# A fitted model's guesses for real and hypothetical materials (not simulated directly)

Calculations on Ca3Y3Pd4 in Amm2 with ML-r2SCAN meta-GGA yield an average interband ε₂ between 800 and 2500 nm of 39.6.

Calculations on Cs3K6CrPd3Kr2F25 in P4/mbm with ML-r2SCAN meta-GGA yield a hole effective mass in the ab plane of 27.9 m0.

Calculations on CuGaGeSb₃ in C222₁ with ML-r2SCAN+rVV10 yield a theoretical density of 5.92 g cm⁻³.

Calculations on TaCrTi2O8 in Immm with ML-HSE06 hybrid DFT yield a maximum on-site magnetic moment of 2.39 μ_B.

With ML-r2SCAN+rVV10, we obtain for amorphous arsenic-nitrogen-hydrogen (58 at.% As, 28 at.% N and 14 at.% H, 2.984 g/cc) (remark: a learned potential made the glass; the potential biases the coordination) a mean coordination number of 3.4.

With ML-r2SCAN meta-GGA, we obtain for Sr₈Cu₃N₈ (strontium copper nitride) in C2/m a ferromagnetic stabilization energy relative to the lowest competing magnetic order of -4 meV per magnetic atom.

Calculations on Co₃Ni₃SbClO₈ in P2₁/m with ML-r2SCAN+U yield a mean vibrational frequency of 324 cm^-1.

With ML-r2SCAN+rVV10 shifted to the HSE06 gap, we obtain for C₇H₃BrFPO₃ in P2₁ a predicted absorption edge offset above E_g of 0.044 eV.

Calculations on ZnCdSeS in P3₁21 with ML-r2SCAN+rVV10 yield an E_coh of 2.94 eV/atom.

Calculations on SrSnAlO₅ (strontium tin aluminum oxide) in C2/c with ML-r2SCAN+U and HSE06 yield a total IR intensity of 5154 km/mol.

Calculations on intermetallic Sr₅Ag₂ in C2/c with ML-r2SCAN meta-GGA yield a minimum plasma frequency of 2.03 eV.

Calculations on TlHg2AlH4 in P1 with ML-r2SCAN+rVV10 shifted to the HSE06 gap yield a direct absorption onset at α = 1 μm⁻¹ of 1.77 eV.

Calculations on Sc₄Co₂Si₃Sn₃Rh₂ in P4mm with ML-r2SCAN meta-GGA yield a reflectance at 550 nm of 48.6 %.

Calculations on PdHf₆N₄ (palladium hafnium nitride) in Cmcm with ML-r2SCAN meta-GGA yield an interband contribution to ε_2 at 1 eV of 39.3.

Calculations on intermetallic Mg₄Zn₃ in R3̄ with ML-r2SCAN meta-GGA yield an average interband ε₂ between 800 and 2500 nm of 74.5.

With ML-r2SCAN meta-GGA, we obtain for ZnCr₂O₇ (zinc dichromate) in P2₁ a Poisson's ratio of 0.233.

Calculations on intermetallic Y₂Ir₂In in P4/mbm with ML-r2SCAN meta-GGA yield an interband contribution to ε_2 at 1.25 eV of 33.6.

Calculations on Co₄GeSi in Pmn2₁ with ML-r2SCAN meta-GGA yield a visible transmittance T_vis at a film thickness of 10 nm of 24.2 %.

With ML-r2SCAN+U, we obtain for Sr₂FeAl₂In₃O₁₃ in P2₁/m a largest sphere-integrated spin magnetisation of 3.26 μ_B.

Calculations on Ag₁₆Ga₇B₈AsS₃₂ in I4̄ with ML-r2SCAN meta-GGA yield an elastic modulus of 60 GPa.

With ML-r2SCAN meta-GGA, we obtain for GdLuO2 in P63/mmc a ferromagnetic stabilization energy relative to the lowest competing magnetic order of -14 meV per magnetic atom.

Calculations on Nb₄Br₃Cl₉O₄ in P1̄ (T = 300 K) with ML-r2SCAN+rVV10 yield a coherence contribution to lattice thermal conductivity in percent of 16.1.

With ML-r2SCAN meta-GGA, we obtain for a neutral V vacancy in Ca2V2O7 in P21 (V-rich) a variation of the total magnetic moment of 0.96 μ_B.

Calculations on intermetallic FeCoBe₆ in Pm3̄m with ML-r2SCAN meta-GGA yield a spectral position of the reflectivity minimum of 486 nm.